Surrogate-model predictions for known or invented materials (not calculations)

Task: estimate the ML-r2SCAN+rVV10 result for the (001) surface plane of YCd4In7Te16 in Pm (from the bulk band edges).
Answer: ionization energy 5.44 eV

Task: estimate the ML-DFT-HSE06 result for the (310) surface plane of Ba3ZnNb32O56 in Pm (from the bulk band edges).
Answer: ionization energy 4.56 eV

Q: What does ML-DFT-HSE06 give for the (0001) surface of GeC in P3m1 (from the bulk band edges)?
A: The ionization energy is 6.21 eV.

Q: What does ML-DFT-HSE06 give for the (111) surface of Cs2PbNpS4 in P2/m (from the bulk band edges)?
A: The ionization energy is 4.26 eV.

Task: estimate the ML-r2SCAN+U result for the (11-1) surface plane of ZnV2O6 in P-1 (from the bulk band edges).
Answer: ionization energy 8.40 eV

Q: What does ML-DFT-HSE06 give for the (110) surface plane of ZrV4O12 in C2 (from the bulk band edges)?
A: The ionization energy is 10.46 eV.

Q: What does ML-r2SCAN+rVV10 give for the (100) surface plane of C2H6K3O8V in P-1 (from the bulk band edges)?
A: The ionization energy is 5.53 eV.

Q: What does ML-DFT-HSE06 give for the (311) surface plane of K3Sr2F7 in C2 (from the bulk band edges)?
A: The ionization energy is 8.09 eV.

Q: What does ML-DFT-HSE06 give for the (0001) surface of InGaB6N8 in P-31m (from the bulk band edges)?
A: The ionization energy is 6.36 eV.

Q: What does ML-r2SCAN+rVV10 give for the (10-11) surface plane of LaInBr4 in R-3m (from the bulk band edges)?
A: The ionization energy is 6.26 eV.

Task: estimate the ML-DFT-r2SCAN result for the (11-20) surface plane of Na3NSeO3 in R3c (from the bulk band edges).
Answer: ionization energy 4.56 eV

Q: What does ML-DFT-HSE06 give for the (001) surface of FrKTcF6 in P-4m2 (from the bulk band edges)?
A: The ionization energy is 6.12 eV.